Values estimated by a neural network for known or invented materials (not first-principles results).

[ML-r2SCAN+rVV10] Zr2Sb (I4/mmm): average interband ε₂ between 800 and 2500 nm = 33.5
[ML-DFT-r2SCAN] Fe2BiSi (P21): magnetic moment = 0.176 μB per atom